Source of all values: a machine-learned model estimating the named method's output, not calculations or measurements. Some random noise has been added.

In the ML-estimated r2SCAN meta-GGA description of Te on a host lattice site sitting between the LaGe (relaxed from COD 7222537) film and the Ge(001) surface (remark: an idealized interface), the interface segregation energy (lowest-energy interface site minus semiconductor bulk site) is -2.7 eV.
System: substitutional Si at the boundary between Ge(110) and a film of Ni<sub>2</sub>Si (remark: an idealized interface); functional: ML-estimated r2SCAN meta-GGA; segregation energy per atom (most stable interface position minus a position inside the semiconductor): -0.43 eV.
The short answer is that the ML-estimated r2SCAN meta-GGA segregation energy per dopant atom for S occupying one Si site at the boundary between Si(110) and a film of Gd<sub>3</sub>Si<sub>5</sub> (remark: an idealized interface) is -4.0 eV.
Question: For an extra Cu atom between lattice sites where Ag (fcc) meets Ge(001) (remark: an idealized interface), what is the best-site segregation energy in ML-estimated r2SCAN meta-GGA? Answer: -1.27 eV.
Estimated dopant segregation energy for interstitial Ti at the interface between amorphous Zr<sub>0.7</sub>La<sub>0.3</sub>O<sub>1.85</sub> and Si(001) (remark: an idealized interface; a learned potential made the glass) (ML-estimated r2SCAN meta-GGA): about -1.3 eV.
System: Nb<sub>2</sub>Se (relaxed from COD 2106860) on Si(001) with Al on a host lattice site at the interface (remark: an idealized interface); functional: ML-estimated r2SCAN meta-GGA; dopant segregation energy (best interface site relative to the semiconductor interior, negative if the interface is preferred): -2.1 eV.
Using ML-estimated r2SCAN meta-GGA, we find that the best-site segregation energy (interface minus semiconductor interior) for the RhSi (FeSi type)/Ge(001) heterointerface hosting an interstitial Nb atom (remark: an idealized interface) is -3.01 eV.
Going by ML-estimated r2SCAN meta-GGA, the segregation energy (negative when the best interface site is more stable than a site inside the semiconductor) for an extra Ti atom between lattice sites placed at the amorphous Sn<sub>0.6</sub>Zn<sub>0.4</sub>O<sub>1.6</sub>-on-Si(001) interface (remark: an idealized interface; a learned potential made the glass) should be -2.0 eV.
